ML estimates for possibly hypothetical materials

compound; space group; theory; result
Sr₂Y₂O₂Te₃(201̄); C2/m, No. 12; ML-r²SCAN; ionization potential 5.0 eV
Y₀.₅₄Si₀.₄₆O₀.₈₆₅N₀.₅₇₇ glass; -; an ML model of a learned potential; density 4.3 g/cm³